- Sr14CaMg (P4/mmm): ML-DFT-r2SCAN C_abs/V of a small sphere in water (700–1350 nm) 6.8 μm²/μm³
- monoclinic TiZn2Ge2 (No. 5): ML-DFT-r2SCAN C_abs/V of a small sphere in water (700–1350 nm) 4.1 μm²/μm³